Learned estimates of DFT results for possibly hypothetical materials:

According to ML-HSE06, NaLiMoBr6 in P-31c has a predicted minimum direct band gap of 1.2 eV. According to ML-HSE06, triclinic O5Rb4U in P-1 has a predicted minimum direct band gap of 4.1 eV. At the ML-r2SCAN level, monoclinic AuCuGaO4 in P21/c shows a predicted minimum direct band gap of 1.0 eV. At the ML-r²SCAN+rVV10 level, orthorhombic BaLaLiSSe2 in Cmcm shows a predicted minimum direct band gap of 2.3 eV. According to ML-r2SCAN, orthorhombic BGa3S4Sb4Zn4 in Pmm2 has a predicted minimum direct band gap of 0.5 eV. At the ML-r²SCAN+U+rVV10 level, monoclinic O5PSb in P21/c shows a predicted minimum direct band gap of 3.4 eV. At the ML-HSE06 level, monoclinic Cs2GaInSn4 in P21 shows a predicted minimum direct band gap of 0.9 eV. According to ML-GW (G0W0@r²SCAN), orthorhombic Cr2GeO4 in Fddd has a predicted minimum direct band gap of 3.2 eV. According to ML-HSE06, monoclinic O5Sc2Zr in Cc has a predicted minimum direct band gap of 5.9 eV. According to ML-r²SCAN+U, Ni2O3 in Fddd has a predicted minimum direct band gap of 0.8 eV. At the ML-HSE06 level, K5CoO2Te in P4/mmm shows a predicted minimum direct band gap of 2.2 eV. According to ML-r2SCAN, Na8V5S14 in P21/m has a predicted minimum direct band gap of 0.3 eV. According to ML-HSE06, SrCaYAg5Te6 in P1 has a predicted minimum direct band gap of 1.7 eV. According to ML-HSE06, triclinic calcium orthotellurate in P-1 has a predicted minimum direct band gap of 5.5 eV. At the ML-HSE06 level, orthorhombic Hf2Mg2O7RaSSr in Cmmm shows a predicted minimum direct band gap of 4.1 eV. According to ML-HSE06, FrSc(NH2)4 in P4/n has a predicted minimum direct band gap of 4.6 eV. According to ML-r2SCAN, tetragonal GeO6Pd2 in P42/mnm has a predicted minimum direct band gap of 0.5 eV. According to ML-HSE06, triclinic As8Sr in P-1 has a predicted minimum direct band gap of 1.1 eV. At the ML-HSE06 level, CsLi2InI6 in Cm shows a predicted minimum direct band gap of 2.7 eV. According to ML-HSE06, monoclinic Mn3O8Te in C2/m has a predicted minimum direct band gap of 2.2 eV. At the ML-HSE06 level, tetragonal AlCsH8N4 in P4/n shows a predicted minimum direct band gap of 5.0 eV. According to ML-HSE06, orthorhombic FIOSr2 in Cmme has a predicted minimum direct band gap of 4.6 eV. According to ML-r2SCAN, rhombohedral LaO6RhSr3 in R-3c has a predicted minimum direct band gap of 2.4 eV. At the ML-HSE06 level, rhombohedral O12Sc6W in R-3 shows a predicted minimum direct band gap of 4.8 eV.